| formula | space group | method | CBM effective mass [m0] |
|---|---|---|---|
| ZnTaO3F | P-1 | ML-r2SCAN | 2.26 |
| CoMn3O8 | R-3m | ML-r2SCAN+U | 2.07 |
| Na2LiP | Cmcm | ML-r2SCAN+rVV10 | 0.216 |
| K2Nb3Cl9 | C2/m | ML-r2SCAN+rVV10 | 16.6 |